Estimates, from a fitted model

For each compound: ML-estimated C11 [gigapascals]; ML-estimated Debye temperature [K]; ML-estimated enthalpy of formation [eV/atom]; ML-estimated elastic modulus [GPa]; ML-estimated highest zone-center phonon frequency [wavenumbers]
TbGdTi2O7 (Fd-3m, no. 227) = 320, 523, -3.62, 246, 796
SrGdAsO = 130, 284, -2.47, 100, 409
PbICl (P4/nmm, no. 129) = 37, 122, -0.92, 26.4, 194
CsYbCl2O5 = 50, 194, -1.37, 30.8, 1012
CaO2Mn3 = 180, 436, -1.69, 144, 434
Mg0.97Mn0.03O2H2 = 160, 572, -1.90, 87, 3985
LuRe3Ti3 = 250, 288, -0.33, 172, 310
S0.3Se0.7 = 17, 154, 0.00, 23.2, 343
Ca0.88Ni1.12O3 = 230, 516, -1.76, 161, 662
NdVTe4 = 76, 172, -0.85, 45.4, 260
Nd2MgAl2 = 90, 288, -0.40, 80, 294
AsCrO4 = 260, 542, -1.83, 171, 944
CsKPb2ICl5 = 31, 136, -1.53, 20.8, 213
Y2SeO2 = 200, 415, -3.57, 161, 443
PbMn0.23Nb0.77O3 = 160, 326, -2.20, 126, 806
Dy2Zr2O7 = 310, 517, -3.83, 232, 780
S0.9Y0.1 = 30, 214, -0.61, 23.1, 525
BaV2HF11 = 45, 278, -3.09, 41.1, 1260
F2 (P63/mmc, no. 194) = 6.7, 156, -0.22, 8.7, 1116
TmCo10Mo2 (I4/mmm, no. 139) = 290, 427, -0.07, 242, 305
Ag0.94Au0.06 = 130, 223, 0.00, 89, 173
KCsCl2 = 38, 176, -2.28, 21.8, 144
Zn0.99Mn0.01I2 = 25, 126, -0.75, 20.2, 194
Sr(HS)2 = 38, 236, -1.10, 26.7, 3087
GeZr (Fm-3m) = 230, 409, -0.92, 188, 255
InGa2As3 = 110, 296, -0.37, 94, 261
Ni2AlGe = 180, 329, -0.47, 125, 299
Rb2LaAgCl6 (Fm-3m) = 43, 162, -2.13, 22.5, 279
Pt0.82Rh0.18 (Fm-3m) = 340, 254, 0.02, 194, 197
SiAg3AsO6 = 120, 272, -1.40, 62, 1029
Nb0.13Mo0.87 (Im-3m, no. 229) = 440, 441, -0.07, 317, 276
Hf0.03Zr0.97B2 = 573, 906, -1.08, 518, 785